Rough figures, taken from calculations and perturbed at random

approximate HSE06 hybrid DFT run on wurtzite zinc oxide in No. 186, complex formed by tin replacing zinc and lithium replacing zinc (remark: at or just beyond a band edge in HSE06) finished: charge-state transition level (+/0) referenced to the VBM = 2.36 eV
approximate HSE06 hybrid DFT run on 4H-silicon carbide in No. 186, complex formed by a vacancy on the silicon sublattice and vanadium replacing silicon (remark: vanadium_Si–v_Si(+1) can rearrange into a lower defect; vanadium_Si–v_Si(0) can rearrange into a lower defect; vanadium_Si–v_Si can rearrange into a lower defect) finished: charge-state transition level (+/0) referenced to the VBM = 0.49 eV
approximate HSE06 hybrid DFT run on h-boron nitride in No. 194, nitrogen–boron divacancy (remark: the host may rearrange around v_B–v_N(-2)) finished: charge-state transition level (-/2-) referenced to the VBM = 3.91 eV
approximate HSE06 hybrid DFT run on wurtzite gallium nitride, complex formed by sulfur replacing nitrogen and lithium replacing gallium finished: charge-state transition level (+/0) referenced to the VBM = 0.27 eV
approximate HSE06 hybrid DFT run on α-Al2O3 in R-3c, Ge on Al's site next to a vacancy of O (remark: Ge_Al–v_O can rearrange into a lower defect) finished: charge-state transition level (+/0) referenced to the VBM = 5.6 eV
approximate HSE06 hybrid DFT run on monoclinic zirconium dioxide in No. 14, complex formed by germanium replacing zirconium and carbon replacing oxygen finished: charge-state transition level (2+/2-) referenced to the VBM = 3.03 eV
approximate HSE06 hybrid DFT run on ordered Hf0.5Zr0.5O2 in No. 7, complex formed by gallium replacing hafnium and carbon replacing oxygen, long-range-ordered alloy finished: charge-state transition level (3+/+) referenced to the VBM = 3.68 eV
approximate HSE06 hybrid DFT run on ferroelectric orthorhombic hafnia, complex formed by hydrogen at an interstitial site and hydrogen at an interstitial site finished: charge-state transition level (0/2-) referenced to the VBM = 3.96 eV
approximate HSE06 hybrid DFT run on cubic scandia in No. 206, complex formed by silicon replacing scandium and nitrogen replacing oxygen finished: charge-state transition level (3+/2+) referenced to the VBM = 1.33 eV
approximate HSE06 hybrid DFT run on beta-gallium(III) oxide, complex formed by a vacancy on the oxygen sublattice and germanium replacing gallium (remark: at or just beyond a band edge in HSE06) finished: charge-state transition level (+/-) referenced to the VBM = 4.87 eV
approximate HSE06 hybrid DFT run on HfSiO4 in I41/amd, P on Si's site next to Y on Hf's site finished: charge-state transition level (0/2-) referenced to the VBM = 5.91 eV
approximate HSE06 hybrid DFT run on CaF2 in Fm-3m, O on F's site next to interstitial F finished: charge-state transition level (0/-) referenced to the VBM = 3.18 eV
approximate HSE06 hybrid DFT run on rhombohedral LAO in No. 167, complex formed by a vacancy on the oxygen sublattice and hafnium replacing aluminum finished: charge-state transition level (+/0) referenced to the VBM = 4.83 eV
approximate HSE06 hybrid DFT run on MgO in Fm-3m, vacancy of Mg next to a vacancy of Mg (remark: the host may rearrange around v_Mg–v_Mg(+1); a lower state of v_Mg–v_Mg(+1) may be missing; v_Mg–v_Mg(0) can rearrange into a lower defect; the host may rearrange around v_Mg–v_Mg(0)) finished: charge-state transition level (+/0) referenced to the VBM = 0.76 eV
approximate HSE06 hybrid DFT run on 2H-aluminum nitride, complex formed by germanium replacing aluminum and germanium replacing aluminum finished: charge-state transition level (2+/0) referenced to the VBM = 4.53 eV
approximate HSE06 hybrid DFT run on ZrSiO4 in I41/amd, Al on Si's site next to a vacancy of O finished: charge-state transition level (+/0) referenced to the VBM = 4.26 eV
approximate HSE06 hybrid DFT run on 2H-MoS2 in P63/mmc, F on S's site next to W on Mo's site finished: charge-state transition level (0/-) referenced to the VBM = 1.44 eV
approximate HSE06 hybrid DFT run on carbon (C) in No. 227, complex formed by a carbon self-interstitial and a substitutional sulfur atom finished: charge-state transition level (2+/+) referenced to the VBM = 0.17 eV
approximate HSE06 hybrid DFT run on hexagonal lanthana, complex formed by a vacancy on the lanthanum sublattice and zirconium replacing lanthanum (remark: the host may rearrange around Zr_La–v_La(-4); Zr_La–v_La(-4) may not be converged) finished: charge-state transition level (3-/4-) referenced to the VBM = 4.76 eV
approximate HSE06 hybrid DFT run on cubic yttria, zinc replacing yttrium finished: charge-state transition level (0/-) referenced to the VBM = 0.7 eV
approximate HSE06 hybrid DFT run on alpha-quartz germania in No. 152, complex formed by hydrogen at an interstitial site and a vacancy on the germanium sublattice (remark: v_Ge–H_i can rearrange into a lower defect) finished: charge-state transition level (0/-) referenced to the VBM = 2.64 eV
approximate HSE06 hybrid DFT run on cubic gallium arsenide, complex formed by a vacancy on the gallium sublattice and carbon replacing arsenic (remark: C_As–v_Ga can rearrange into a lower defect) finished: charge-state transition level (2-/3-) referenced to the VBM = 0.91 eV
approximate HSE06 hybrid DFT run on beta-Si3N4 in P63/m, C on N's site next to interstitial O finished: charge-state transition level (0/-) referenced to the VBM = 1.32 eV
approximate HSE06 hybrid DFT run on α-germanium, tin–vacancy pair finished: charge-state transition level (-/2-) referenced to the VBM = -0.53 eV
approximate HSE06 hybrid DFT run on tetragonal STO in No. 140, complex formed by sodium replacing strontium and magnesium replacing titanium (remark: sensitive to the host's soft mode; the perfect host can distort, which the reference lacks; the host may rearrange around Mg_Ti–Na_Sr(-1)) finished: charge-state transition level (-/3-) referenced to the VBM = 0.74 eV
approximate HSE06 hybrid DFT run on zinc blende Si0.5Ge0.5 in No. 216, complex formed by a vacancy on the silicon sublattice and phosphorus replacing silicon, long-range-ordered alloy (remark: P_Si–v_Si(-1) can rearrange into a lower defect; P_Si–v_Si can rearrange into a lower defect) finished: charge-state transition level (0/-) referenced to the VBM = 0.55 eV
approximate HSE06 hybrid DFT run on IGZO (InGaZnO4) in No. 10, complex formed by a vacancy on the oxygen sublattice and nitrogen replacing oxygen, long-range-ordered alloy finished: charge-state transition level (2+/+) referenced to the VBM = 1.11 eV
approximate HSE06 hybrid DFT run on 2H-WSe2 in P63/mmc, N on Se's site next to P on Se's site (remark: N_Se–P_Se(-2) has its parts in two layers) finished: charge-state transition level (-/2-) referenced to the VBM = 0.02 eV
approximate HSE06 hybrid DFT run on low quartz (silica), complex formed by an oxygen self-interstitial and zirconium replacing silicon finished: charge-state transition level (-/2-) referenced to the VBM = 4.2 eV